Surrogate-model predictions

According to ML-r2SCAN, migration of the Cu_{Si}–V_{Si} pair in SiC (F-43m, no. 216) (3C, doubly positive) has a migration barrier of 4.88 eV.